Estimates for ideal, clean interfaces

Pt2Si(101) on trigonal La2O3(01-11) by estimated r²SCAN+rVV10 (remark: this method failed a lab check: work of separation) → work of separation 1.1 J/m²
LaSn3(100) on ZrN(100) by estimated r²SCAN+rVV10 → work of separation 2.14 J/m²
P4/nmm ZrSiS(001) on Cmcm HfSi2(001) by estimated r²SCAN+rVV10 → work of separation 1.19 J/m²
PtP2(110) on AlInP2(100) [zincblende (110)] by estimated r²SCAN+rVV10 → work of separation 2.06 J/m²
Cr(111) on FePt(101) by estimated r²SCAN+rVV10 → work of separation 4.16 J/m²
TiW(100) [bcc (100)] on ZrTe(11-20) by estimated r²SCAN+rVV10 → work of separation 2.37 J/m²
Ir(110) on RbF(100) by estimated r²SCAN+rVV10 (remark: this method failed a lab check: work of separation) → work of separation 0.71 J/m²
Cu3Al(100) on Ca4As2O(101) by estimated r²SCAN+rVV10 (remark: this method failed a lab check: work of separation) → work of separation 1.34 J/m²
Fe(111) on Hf5Ge3(0001) by estimated r²SCAN+rVV10 → work of separation 4 J/m²
Pr(0001) on Si2N2O(100) by estimated r²SCAN+rVV10 (remark: this method failed a lab check: work of separation) → work of separation 3.16 J/m²
P63/mmc PdTe(0001) on R-3m Ti5Al2C3(0001) by estimated r²SCAN+rVV10 → work of separation 3.64 J/m²
SrMg2N2(0001) on GaSe(0001) [P6_3/mmc] by estimated r²SCAN+rVV10 → work of separation 0.53 J/m²
TiGa3(101) on GdTaO4(010) by estimated r²SCAN+rVV10 (remark: this method failed a lab check: work of separation) → work of separation 1.2 J/m²
Pnma Nb2C(100) on I4/mmm MoSi2(101) by estimated r²SCAN+rVV10 → work of separation 4.09 J/m²
HoMg(100) on BaO(100) by estimated r²SCAN+rVV10 (remark: this method failed a lab check: work of separation) → work of separation 1.74 J/m²
P21/m ZrSe3(001) on Pna21 ZnSiN2(010) by estimated r²SCAN+rVV10 → work of separation 0.43 J/m²
PtIn2(111) on Tc(10-10) by estimated r²SCAN+rVV10 → work of separation 2.76 J/m²
NbAu2(10-10) on Ba2ZnN2(110) by estimated r²SCAN+rVV10 (remark: this method failed a lab check: work of separation) → work of separation 2.8 J/m²
Pm-3m NiAl(111) on Fm-3m Ca(110) by estimated r²SCAN+rVV10 → work of separation 2.59 J/m²
R-3m B(01-12) on Fm-3m Ar(110) by estimated r²SCAN+rVV10 → work of separation 0.21 J/m²
Ca(111) on NiTe2(0001) by estimated r²SCAN+rVV10 → work of separation 2.13 J/m²
Fm-3m Pt(111) on Pm-3n V3Si(100) by estimated r²SCAN+rVV10 → work of separation 5.36 J/m²
I4/m Hf5Te4(110) on P-62m Pt2Ge(11-21) by estimated r²SCAN+rVV10 → work of separation 2.08 J/m²
Fm-3m Co2MnSi(111) on Pnma BaI2(001) by estimated r²SCAN+rVV10 (remark: this method failed a lab check: work of separation) → work of separation 0.86 J/m²
I-4 Ni3P(100) on Cmcm NiB(010) by estimated r²SCAN+rVV10 → work of separation 3.2 J/m²
WB2(0001) on RbI(110) by estimated r²SCAN+rVV10 (remark: this method failed a lab check: work of separation) → work of separation 0.69 J/m²
P4/mbm Nb3B2(100) on Fd-3m Gd2Ti2O7(100) by estimated r²SCAN+rVV10 (remark: this method failed a lab check: work of separation) → work of separation 1.98 J/m²
Cu(110) on Sn(110) by estimated r²SCAN+rVV10 → work of separation 2.32 J/m²
P-31c Ti3O(0001) on R-3c InF3(0001) by estimated r²SCAN+rVV10 (remark: this method failed a lab check: work of separation) → work of separation 5.13 J/m²
V6Si5(011) on WTe2(001) by estimated r²SCAN+rVV10 → work of separation 0.95 J/m²
GdAlO3(100) on ZnPdF6(01-12) by estimated r²SCAN+rVV10 → work of separation 3.22 J/m²
TiRu(110) on GdGaO3(100) by estimated r²SCAN+rVV10 (remark: this method failed a lab check: work of separation) → work of separation 2.86 J/m²